# Values estimated by a neural network for possibly hypothetical materials (not simulated directly)

1. Pt5Sn3GaSc2Ca8 [I4mm]: ML-DFT (r2SCAN) L* 76.5
2. IrMn3 [Immm]: ML-DFT (r2SCAN) cohesive energy 4.58 eV atom⁻¹
3. SnScFe [F-43m]: ML-DFT (r2SCAN) hole polaron effective mass 1.48 m₀
4. ZnBaB2O5 [C2]: ML-DFT (r2SCAN) CB1–CB2 separation 2.05 eV
5. HfTcSb [P213]: ML-r2SCAN+rVV10 volume per atom 19.5 Å³ per atom
6. YTa4As2 [P42/mnm]: ML-DFT (r2SCAN) volume per atom 18.6 Å³ per atom
7. In4AlSc7La5 [Pmmm]: ML-DFT (r2SCAN) Im ε_inter at ħω = 5 eV 6.32
8. Al3SbAs2 [Imm2]: ML-r2SCAN+SOC energy separation of the spin-split valence bands 0.08 meV